Surrogate-model predictions

formula; space group; case; theory; result
monoclinic HfO2; P21/c; Re on Hf's site next to Zr on Hf's site; ML-estimated HSE06; binding energy (positive if they attract) (between neutral defects) -0.01 eV
wurtzite GaN; -; O atom occupying a N site beside substitutional Nb on the Ga sublattice; ML-predicted HSE06; binding energy of the pair in charge state +1 0.29 eV